Surrogate-model predictions

Ni3Si(110) (Pm-3m) on a PdCoO2(01-12) (R-3m) substrate
functional: ML-predicted r2SCAN+rVV10
work of separation per unit area: 2.8 J m-2

V3B2(201) (P4/mbm) on a PdTe(10-10) (P63/mmc) substrate
functional: ML-predicted r2SCAN+rVV10
work of separation per unit area: 2.73 J m-2